Machine-learning estimates, not calculations

beta-Ga2O3 (C2/m), extra, interstitial beryllium atom next to interstitial gallium by ML-predicted HSE06 (remark: shallow levels aren't counted) → thermodynamic +5/+3 level above the valence band 2.87 eV
zinc-blende GaAs, substitutional Ti on the Ga site next to Te substituting for As by surrogate HSE06 (remark: shallow levels aren't counted) → transition level above valence band (+2/+1) 0.21 eV
quartz-type GeO2, N replacing an O atom paired with interstitial Cr by ML-estimated HSE06 (remark: shallow levels aren't counted) → thermodynamic 0/-1 level above the valence band 5.11 eV
tetragonal SrTiO3, C at a site normally held by O and F occupying one O site side by side by ML-HSE06 (remark: shallow levels aren't counted) → E(+7/+5) − E_VBM 1.73 eV
3C-SiC (F-43m), Pd on the C site beside a P atom occupying a C site by ML-estimated HSE06 (remark: shallow levels aren't counted) → location of ε(0/-1) above the valence band edge 1.8 eV
InGaZnO4 (P2/m), substitutional Ga on the Zn sublattice next to Sr substituting for In, an ordered alloy by ML-HSE06 (remark: shallow levels aren't counted) → transition level above valence band (+1/0) 0.18 eV
monoclinic HfO2, molybdenum substituting for hafnium paired with scandium on the hafnium site by ML-HSE06 (remark: shallow levels aren't counted) → location of ε(0/-1) above the valence band edge 3.48 eV
hexagonal La2O3, Cu substituting for La adjacent to an interstitial F atom by surrogate HSE06 (remark: shallow levels aren't counted) → energy of the 0/-1 transition above the valence band top 1.05 eV
bulk 2H-MoS2, Ta-on-Mo substitution with one Mn atom in an interstitial position as its nearest neighbour by ML-estimated HSE06 (remark: shallow levels aren't counted) → transition level above valence band (+1/0) 1.27 eV
zircon-type HfSiO4, Ta replacing a Si atom beside P replacing a Si atom by ML-predicted HSE06 (remark: shallow levels aren't counted) → ε(-1/-2) − E_V 5.98 eV
C (Fd-3m), one W atom in place of a host C atom immediately neighbouring the Sb-on-C substitution by ML-estimated HSE06 (remark: shallow levels aren't counted) → transition level for 0/-1 relative to the VBM 4.91 eV
monoclinic ZrO2, lithium in place of one zirconium atom paired with an extra, interstitial manganese atom by ML-HSE06 (remark: shallow levels aren't counted) → transition level above valence band (-2/-3) 4.45 eV